Properties predicted by machine learning for known or invented materials (not calculations).

Calculations on AuInF6 (R-3) with ML-r2SCAN+U and HSE06 yield a static ε_r of 5.45.
With ML-r2SCANh, we obtain for Bi2CaO4 (C2/c) a static ε_r of 16.0.
Calculations on Bi2ZnMnO6 (R3) with ML-r2SCAN+U, with HSE06's ε∞ yield a static ε_r of 42.8.
Calculations on C12H11Br4NO2 (P-1) with ML-HSE06 yield a static ε_r of 4.18.
With ML-r²SCAN, we obtain for La7ErAl2Tl2O16 (I212121) a static ε_r of 26.0.
Calculations on C4H6O7Sr (P21) with ML-r2SCAN and r2SCAN+rVV10 yield a static ε_r of 5.08.
Calculations on CrPSeS3 (C2/m) with ML-r2SCAN+rVV10 and PBEsol+U yield a static ε_r of 9.8.
With ML-HSEsol, we obtain for Zn3Y4Ca3S12 (C2) a static ε_r of 13.8.